ML estimates for known or invented materials (not calculations).

Q: What does ML-r2SCAN+rVV10 give for the (021) face of orthorhombic H2ZnV2O7 (space group P2221)?
A: The ionisation energy is 7.94 eV.

Q: What does ML-r2SCAN give for tetragonal La4ZnAl3 (space group P4/mmm)?
A: The bulk modulus K is 50.3 GPa.

Q: What does ML-r2SCAN give for the Va_O^{0} defect in cubic Ac3InO6 (space group Ia-3) (O-rich limit)?
A: The defect formation enthalpy ΔHf is 4.49 eV.

Q: What does ML-r2SCAN give for the (10-11) face of hexagonal ZrSi2 (space group P6/mmm)?
A: The work function Φ is 4.33 eV.

Task: estimate the ML-r2SCAN result for the (001) face of tetragonal NaAu4In2 (space group I4/mmm).
Answer: work function Φ 3.65 eV

Task: estimate the ML-r2SCAN result for the Va_As^{0} defect in hexagonal Rb4K2BiAs (space group P-6m2) (As-rich limit).
Answer: defect formation enthalpy ΔHf 2.16 eV

Task: estimate the ML-r2SCAN result for non-crystalline 50.9HfO2·18.3La2O3·23.7ZrO2·7.1SiO2 (remark: a learned potential made the glass).
Answer: static dielectric constant ε0 21.0

Q: What does ML-r2SCAN+rVV10 give for orthorhombic In6Te3Pt2Se10 (space group Cmm2)?
A: The effective mass of holes is 1.36 m_e.

Task: estimate the ML-r2SCAN with HSE06's shift result for non-crystalline 45.5Ta2O5·31.8BaO·16.7SiO2·6.1La2O3 (remark: a learned potential made the glass; this method failed a lab check).
Answer: predicted optical gap E_opt from Tauc extrapolation 4.96 eV

Task: estimate the ML-r2SCAN with HSE06 band edges result for the ZnO (10-10)–Ba interface (remark: this method failed a lab check).
Answer: Schottky barrier Φn -0.28 eV

Q: What does ML-r2SCAN+rVV10 with HSE06 band edges give for H-phase Ti2AlN (0001)/orthorhombic LaYO3 (100) (remark: this method failed a lab check)?
A: The Schottky barrier Φn is 1.59 eV.

Q: What does ML-r2SCAN give for the (001) face of orthorhombic FeMnO3 (space group Pnma)?
A: The ionisation energy is 5.40 eV.